Surrogate-model predictions

At the ML-predicted r2SCAN+rVV10 level, Fd-3m LuRh2(110) on I4/mmm Ba2ZrO4(110) (remark: this method failed a lab check: work of separation) shows an ideal work of separation (W_sep) of 1.58 J/m^2.
At the ML-predicted r2SCAN+rVV10 level, a Pu2C3-type Y2C3(100)/rock-salt NdS(100) stack shows an ideal work of separation (W_sep) of 1.29 J/m^2.
At the ML-predicted r2SCAN+rVV10 level, a cubic PtAl(110)/chalcopyrite CuInTe2(110) stack (remark: this method failed a lab check: work of separation) shows an ideal work of separation (W_sep) of 1.46 J/m^2.
At the ML-predicted r2SCAN+rVV10 level, Cmcm NbB(010) on P-31c Ti6O(10-10) shows an ideal work of separation (W_sep) of 4.39 J/m^2.
According to ML-predicted r2SCAN+rVV10, a hexagonal AuSn(0001)/fluorite-type HgF2(111) stack (remark: this method failed a lab check: work of separation) has an ideal work of separation (W_sep) of 1.43 J/m^2.
According to ML-predicted r2SCAN+rVV10, Pm-3m RuAl(100) on P63/mmc Ru(10-10) has an ideal work of separation (W_sep) of 5.49 J/m^2.
According to ML-predicted r2SCAN+rVV10, a hexagonal TaB2(10-12)/fluorite-type PtIn2(110) stack has an ideal work of separation (W_sep) of 2.64 J/m^2.
At the ML-predicted r2SCAN+rVV10 level, a tetragonal FePt(101)/tetragonal Hf2Ge(112) stack shows an ideal work of separation (W_sep) of 3.59 J/m^2.
According to ML-predicted r2SCAN+rVV10, a film of Mg(0001) on 4H-type SiC(11−20) (remark: this method failed its lab check) has a separation work of 2.21 J/m^2.
At the ML-predicted r2SCAN+rVV10 level, P63/mmc RhTe(10-11) on Pnma Ca2Si(001) (remark: this method failed a lab check: work of separation) shows an ideal work of separation (W_sep) of 1.82 J/m^2.
According to ML-predicted r2SCAN+rVV10, an AuCu3-type TmIn3(111)/cubic ZrC(100) stack has an ideal work of separation (W_sep) of 1.78 J/m^2.
According to ML-predicted r2SCAN+rVV10, a tetragonal Sn(110)/cubic ScNiSb(110) stack (remark: this method failed a lab check: work of separation) has an ideal work of separation (W_sep) of 1.82 J/m^2.
At the ML-predicted r2SCAN+rVV10 level, Pm-3m Rb3AuO(110) on R-3c LaAlO3(11-20) shows an ideal work of separation (W_sep) of 0.47 J/m^2.
At the ML-predicted r2SCAN+rVV10 level, I-4 Zr3Te(101) on Pm-3m TmIn3(111) shows an ideal work of separation (W_sep) of 2.11 J/m^2.
At the ML-predicted r2SCAN+rVV10 level, a hexagonal MnTe(10-10)/cubic Mg3NF3(100) stack shows an ideal work of separation (W_sep) of 0.35 J/m^2.
At the ML-predicted r2SCAN+rVV10 level, a tetragonal Nb4N5(001)/fcc Rh(111) stack shows an ideal work of separation (W_sep) of 3.2 J/m^2.
At the ML-predicted r2SCAN+rVV10 level, an α-Ga(100)/cubic BaS(100) stack (remark: this method failed a lab check: work of separation) shows an ideal work of separation (W_sep) of 0.63 J/m^2.
According to ML-predicted r2SCAN+rVV10, a cubic LaMg2(111)/hexagonal ZnO(10-10) stack (remark: this method failed a lab check: work of separation) has an ideal work of separation (W_sep) of 2.37 J/m^2.
According to ML-predicted r2SCAN+rVV10, Pnma TaVO5(100) on Pnma GeS(100) has an ideal work of separation (W_sep) of 0.18 J/m^2.
At the ML-predicted r2SCAN+rVV10 level, an orthorhombic ZrSi(010)/tetragonal TiAl3(112) stack shows an ideal work of separation (W_sep) of 3.23 J/m^2.
According to ML-predicted r2SCAN+rVV10, a cubic Ni3Ge(100)/trigonal Pr2O2S(01-11) stack (remark: this method failed a lab check: work of separation) has an ideal work of separation (W_sep) of 1.76 J/m^2.
At the ML-predicted r2SCAN+rVV10 level, a hexagonal NbAu2(10-10)/cubic Nb3Ge(111) stack shows an ideal work of separation (W_sep) of 4.56 J/m^2.
At the ML-predicted r2SCAN+rVV10 level, an orthorhombic Pd7Se4(010)/cubic TiNiSn(110) stack (remark: this method failed a lab check: work of separation) shows an ideal work of separation (W_sep) of 2.89 J/m^2.
At the ML-predicted r2SCAN+rVV10 level, a cubic ZnS(110)/cubic NaCl(110) stack shows an ideal work of separation (W_sep) of 0.76 J/m^2.